Compound  Symmetry  System  Theory  RPBE adsorption energy of N [eV]
Ti2Nb2Ru  I4/mmm  (112) surface  ML-RPBE  -2.44